Formula, Symmetry, Case, Theory, Remark, Transition level above valence band (+1/0) [eV]
cubic CaF2, -, Ni-for-Ca substitution, ML-r2SCAN with HSE06 band edges, further charges may be stable, 2.37
BaPbF6, R-3, S on F's site, ML-r2SCAN with HSE06 band edges, further charges may be stable, 3.54
Na4CeAc3S8, R-3m, S on Ac's site, ML-r2SCAN with HSE06 band edges, further charges may be stable, 0.78
CH10AlFN2O6As2, "Cmcm, No. 63", H vacancy, ML-HSE06, further charges may be stable, 1.44
CdAlPSe, "R3m, No. 160", P interstitial, ML-r2SCAN+rVV10 with HSE06 band edges, further charges may be stable, 1.03
SrSc2O4, Pnma, F on O's site, ML-r2SCAN with HSE06 band edges, further charges may be stable, 5.02
AgAlSi2O6, "C2/c, No. 15", Si interstitial, ML-HSE06, further charges may be stable, 2.82
CaZn2Sb2, "P-3m1, No. 164", La-for-Ca substitution, ML-r2SCAN+rVV10 with HSE06 band edges, further charges may be stable, 0.44
Ca5Nb2GeSeO7, "Cmme, No. 67", Nd-for-Ca substitution, ML-r2SCAN with HSE06 band edges, further charges may be stable; 4f levels left out, 1.39
ordered CdTe0.75Se0.25, "R3m, No. 160", interstitial H, ML-HSE06, further charges may be stable, 1.18
TiGa2Ge3RuO13, "Pmn2_1, No. 31", F-for-O substitution, ML-r2SCAN+rVV10 with HSE06 band edges, further charges may be stable, 2.11
Ba3ZnNb2O9, "P-3m1, No. 164", W-for-Nb substitution, ML-HSE06, further charges may be stable, 3.66
Mo3CuInS7, "P6_3, No. 173", Zr-for-Mo substitution, ML-r2SCAN with HSE06 band edges, further charges may be stable, 0.18
Na5TaO5, C2/m, interstitial Na, ML-r2SCAN with HSE06 band edges, further charges may be stable, 4.19
CuMg2InS4, "I-42m, No. 121", F-for-S substitution, ML-r2SCAN with HSE06 band edges, further charges may be stable, 1.54
Ba3BN3, P63/m, Y on Ba's site, ML-r2SCAN with HSE06 band edges, further charges may be stable, 1.27
Co2GeS4, "I-42m, No. 121", Co antisite on the Ge site, ML-HSE06, further charges may be stable, 0.03
AgAlS2, "Pna2_1, No. 33", S interstitial, ML-HSE06, further charges may be stable, 0.55
LiNbF6, R-3, Nb on Li's site, ML-r2SCAN with HSE06 band edges, further charges may be stable, 6.30
Li2CN2, "I4/mmm, No. 139", S-for-N substitution, ML-HSE06, further charges may be stable, 2.81
MnGeO4, "Pmmm, No. 47", Ni-for-Mn substitution, ML-r2SCAN with HSE06 band edges, further charges may be stable, 0.42
KTlGeTe5, I4/mcm, interstitial Te, ML-r2SCAN with HSE06 band edges, further charges may be stable, 0.35
CaSr2As2, P-3m1, interstitial Ca, ML-r2SCAN with HSE06 band edges, further charges may be stable, 1.68
ordered In0.25Ga1.75O3, "P-1, No. 2", Ag-for-Ga substitution, ML-DD-RSH-CAM, further charges may be stable, 1.50
GeSeS, "P2_1/c, No. 14", Si-for-Ge substitution, ML-r2SCAN+rVV10 with HSE06 band edges, further charges may be stable, 0.06
Ba2SiO4, "I4/mmm, No. 139", Si vacancy, ML-r2SCAN with HSE06 band edges, further charges may be stable, 0.79
CaO, "Fm-3m, No. 225", Cl-for-O substitution, ML-HSE06, further charges may be stable, 5.36
Ba4Sn3O10, "I4/mmm, No. 139", N-for-O substitution, ML-r2SCAN with HSE06 band edges, further charges may be stable, 1.27
Li4Ta3NbO12, R3, Os on Nb's site, ML-DD-RSH-CAM, further charges may be stable, 2.49
LuB2Se3BrO, "P-6c2, No. 188", Br vacancy, ML-DD-RSH-CAM, further charges may be stable, 3.18
BaHf(BO3)2, "R-3c, No. 167", Si-for-B substitution, ML-r2SCAN with HSE06 band edges, further charges may be stable, 3.72
AgMg2GaS4, "I-42m, No. 121", Ho-for-Ag substitution, ML-r2SCAN with HSE06 band edges, further charges may be stable; 4f levels left out, 2.70